ML-r²SCAN with HSE06 band edges gives Ni on Zn's site in ZnBeSi2N4 in I-4 (in the growth that favours it most) (remark: further charges may be stable) a formation energy with the Fermi level at midgap of 1.75 eV.

an ML model of the study of a defect (r²SCAN, against HSE06's band edges) gives a sodium interstitial defect in ZnS in P6₃mc (remark: further charges may be stable) a defect formation energy at mid-gap under the most favorable growth conditions of 1.06 eV.

ML-r²SCAN+rVV10 with HSE06 band edges gives interstitial scandium in BaSc₂Te₄ in Pnma (at the defect's most favorable μ limit) (remark: further charges may be stable) a formation energy with the Fermi level at midgap of 1.29 eV.

ML-r²SCAN+rVV10 with HSE06 band edges predicts that an yttrium dopant on an aluminum site in Ag₂Al₂Se₃Te in C2 (at the defect's most favorable μ limit) (remark: further charges may be stable) has a formation energy with the Fermi level at midgap of 1.25 eV.

ML-r²SCAN with HSE06 band edges gives a gallium dopant on a bismuth site in Sr₂Bi₂O₅ in P2₁/m (at the defect's most favorable μ limit) (remark: further charges may be stable) a formation energy with the Fermi level at midgap of 1.24 eV.

ML-r²SCAN with HSE06 band edges predicts that Ag vacancy in Ag2GeO3 in Cmc21 (in the growth that favours it most) (remark: further charges may be stable) has a formation energy with the Fermi level at midgap of 1.07 eV.

ML-r²SCAN+rVV10 with HSE06 band edges gives a silicon dopant on a sulfur site in Ag₂HgGeTe₂S₂ in C2 (at the defect's most favorable μ limit) (remark: further charges may be stable) a formation energy with the Fermi level at midgap of 2.52 eV.

ML-r²SCAN with HSE06 band edges gives interstitial Mn in MnAl2GeN4 in Pmn21 (in the growth that favours it most) (remark: further charges may be stable) a formation energy with the Fermi level at midgap of 4.37 eV.

ML-r²SCAN+rVV10 with HSE06 band edges predicts that interstitial H in CsAgB2Cl8 in P-3 (in the growth that favours it most) (remark: further charges may be stable) has a formation energy with the Fermi level at midgap of 2.03 eV.

ML-r²SCAN with HSE06 band edges predicts that Mo on Cu's site in CuScO2 in R-3m (in the growth that favours it most) (remark: further charges may be stable) has a formation energy with the Fermi level at midgap of 4.87 eV.

an ML model of the study of a defect (r²SCAN, against HSE06's band edges, with one trapped carrier's self-interaction removed) predicts that an antimony dopant on a tungsten site in Sr₇W₄O₁₉ in C2/m (remark: further charges may be stable) has a defect formation energy at mid-gap under the most favorable growth conditions of 0.08 eV.

ML-r²SCAN with HSE06 band edges gives La on Sr's site in SrYF5 in C2/c (in the growth that favours it most) (remark: further charges may be stable) a formation energy with the Fermi level at midgap of -2.48 eV.

an ML model of the study of a defect (r²SCAN, against HSE06's band edges) gives an indium dopant on a tin site in MgSnO₃ in R-3 (remark: further charges may be stable) a defect formation energy at mid-gap under the most favorable growth conditions of 1.19 eV.

ML-r²SCAN+rVV10 with HSE06 band edges gives Se vacancy in SnSe in C2/m (in the growth that favours it most) (remark: further charges may be stable) a formation energy with the Fermi level at midgap of 1.34 eV.

ML-r²SCAN+rVV10 with HSE06 band edges gives antisite selenium on the zinc sublattice in HgZn₃Se₄ in Pmn2₁ (at the defect's most favorable μ limit) (remark: further charges may be stable) a formation energy with the Fermi level at midgap of 1.57 eV.

ML-r²SCAN with HSE06 band edges predicts that interstitial titanium in SrTiO₃ in R3m (at the defect's most favorable μ limit) (remark: further charges may be stable) has a formation energy with the Fermi level at midgap of -0.82 eV.

ML-r²SCAN+rVV10 with HSE06 band edges predicts that F on S's site in BiPS4 in Ibca (in the growth that favours it most) (remark: further charges may be stable) has a formation energy with the Fermi level at midgap of 0.03 eV.

ML-r²SCAN with HSE06 band edges gives interstitial tellurium in SrMg₂Te₃ in P-3m1 (at the defect's most favorable μ limit) (remark: further charges may be stable) a formation energy with the Fermi level at midgap of 1.84 eV.

an ML model of the study of a defect (r²SCAN, against HSE06's band edges, with one trapped carrier's self-interaction removed) gives a scandium dopant on a rubidium site in RbO₃ in P2₁ (remark: further charges may be stable) a defect formation energy at mid-gap under the most favorable growth conditions of 2.88 eV.

ML-r²SCAN with HSE06 band edges predicts that a silver dopant on a zinc site in CaZn₃O₄ in Cm (at the defect's most favorable μ limit) (remark: further charges may be stable) has a formation energy with the Fermi level at midgap of 1.46 eV.

ML-r²SCAN with HSE06 band edges predicts that Cl on O's site in SrSeO3 in P21/m (in the growth that favours it most) (remark: further charges may be stable) has a formation energy with the Fermi level at midgap of 2.13 eV.

an ML model of the study of a defect (r²SCAN, against HSE06's band edges) predicts that a chlorine dopant on a sulfur site in Mg₃Se₂S in P6₃/mmc (remark: further charges may be stable) has a defect formation energy at mid-gap under the most favorable growth conditions of -0.60 eV.

ML-r²SCAN with HSE06 band edges predicts that Pb vacancy in Na2Li2PbO4 in C2/m (in the growth that favours it most) (remark: further charges may be stable) has a formation energy with the Fermi level at midgap of 5.20 eV.

an ML model of the study of a defect (r²SCAN, against HSE06's band edges) predicts that a hydrogen interstitial defect in ScPO₄ in I4₁/amd (remark: further charges may be stable) has a defect formation energy at mid-gap under the most favorable growth conditions of 1.67 eV.

an ML model of the study of a defect (r²SCAN, against HSE06's band edges) predicts that Ga on Ti's site in ZnTiO3 in R3c (remark: further charges may be stable) has a defect formation energy at mid-gap under the most favorable growth conditions of 0.24 eV.

ML-r²SCAN with HSE06 band edges gives a hydrogen interstitial defect in Ca₃Y₂GeS₄ in Cm (at the defect's most favorable μ limit) (remark: further charges may be stable) a formation energy with the Fermi level at midgap of 1.02 eV.

ML-r²SCAN with HSE06 band edges predicts that Cu on Ti's site in CaSc2TiO6 in R3 (in the growth that favours it most) (remark: further charges may be stable) has a formation energy with the Fermi level at midgap of 0.84 eV.

ML-r²SCAN with HSE06 band edges gives a fluorine dopant on an oxygen site in Ga₇AlO₁₂ in P-1 (at the defect's most favorable μ limit) (remark: further charges may be stable) a formation energy with the Fermi level at midgap of -0.59 eV.

an ML model of the study of a defect (r²SCAN, against HSE06's band edges) predicts that interstitial oxygen in GeSiO₄ in P2₁ (remark: further charges may be stable) has a defect formation energy at mid-gap under the most favorable growth conditions of 3.14 eV.

ML-r²SCAN with HSE06 band edges predicts that antisite lutetium on the niobium sublattice in LuNbO₄ in I4₁/amd (at the defect's most favorable μ limit) (remark: further charges may be stable) has a formation energy with the Fermi level at midgap of 1.71 eV.

ML-r²SCAN+rVV10 with HSE06 band edges gives a fluorine dopant on a selenium site in HgSe in P3₂21 (at the defect's most favorable μ limit) (remark: further charges may be stable) a formation energy with the Fermi level at midgap of 0.76 eV.

an ML model of the study of a defect (r²SCAN+rVV10, against HSE06's band edges) predicts that Se on Br's site in CuAlBr4 in Pnma (remark: further charges may be stable) has a defect formation energy at mid-gap under the most favorable growth conditions of 0.95 eV.